Machine-learning estimates for possibly hypothetical materials (not calculations)

Calculations on the BaTe₂(101) [I4/mcm]/Bi₂MoO₆(100) [Pca2₁] interface, coincidence cell 4 with ML-r2SCAN+rVV10 with HSE06 band edges yield a valence band offset Ev(BaTe₂) − Ev(Bi₂MoO₆) of 2.71 eV.

Calculations on the Bi₂OS₂(001) [P4/nmm]/Sr₂ZnN₂(110) [I4/mmm] interface, coincidence cell 3 with ML-r2SCAN+rVV10 with HSE06 band edges yield a valence band offset Ev(Bi₂OS₂) − Ev(Sr₂ZnN₂) of -0.34 eV.

With ML-r2SCAN+rVV10 with HSE06 band edges, we obtain for the La₂O₃(0001) [P3̄m1]/BaSiO₃(001) [P2₁2₁2₁] interface a valence band offset Ev(La₂O₃) − Ev(BaSiO₃) of 1.08 eV.

With ML-r2SCAN+rVV10 with HSE06 band edges, we obtain for the ZnAl₂Se₄(001) [I4̄]/GaAs(100) [F4̄3m] interface a valence band offset Ev(ZnAl₂Se₄) − Ev(GaAs) of -1.38 eV.

With ML-r2SCAN+rVV10 with HSE06 band edges, we obtain for the GeSe(001) [Pnma]/Gd₃NbO₇(100) [Cmcm] interface (remark: 4f levels left out) a valence band offset Ev(GeSe) − Ev(Gd₃NbO₇) of 3.06 eV.

With ML-r2SCAN+rVV10 with HSE06 band edges, we obtain for the K₃P(0001) [P6₃/mmc]/Li₂O(111) [Fm3̄m] interface a valence band offset Ev(K₃P) − Ev(Li₂O) of 2.66 eV.

With ML-r2SCAN+rVV10 with HSE06 band edges, we obtain for the HoNiSb(110) [F4̄3m]/In₂O₃(110) [Ia3̄] interface (remark: 4f levels left out) a valence band offset Ev(HoNiSb) − Ev(In₂O₃) of 3.02 eV.

Calculations on the FeSe₂(001) [Pnnm]/Gd₂O₃(110) [Ia3̄] interface with ML-r2SCAN+rVV10 with HSE06 band edges (remark: 4f levels left out) yield a valence band offset Ev(FeSe₂) − Ev(Gd₂O₃) of 2.21 eV.

Calculations on the SrBi₂Ta₂O₉(100) [Cmc2₁]/BaTiF₆(011̄2) [R3̄m] interface with ML-r2SCAN+rVV10 with HSE06 band edges yield a valence band offset Ev(SrBi₂Ta₂O₉) − Ev(BaTiF₆) of 2.52 eV.

Calculations on the Sr₃BiN(110) [Pm3̄m]/SiO₂(001) [P4₁2₁2] interface with ML-r2SCAN+rVV10 with HSE06 band edges yield a valence band offset Ev(Sr₃BiN) − Ev(SiO₂) of 5.20 eV.

With ML-r2SCAN+rVV10 with HSE06 band edges, we obtain for R-3m RbNdS2(0001) on Fm-3m Xe(111) (remark: 4f levels left out) a valence band offset Ev(RbNdS₂) − Ev(Xe) of 5.25 eV.

With ML-r2SCAN+rVV10 with HSE06 band edges, we obtain for the Ba₂MgWO₆(110) [Fm3̄m]/Ba₂ZnN₂(110) [I4/mmm] interface a valence band offset Ev(Ba₂MgWO₆) − Ev(Ba₂ZnN₂) of -2.87 eV.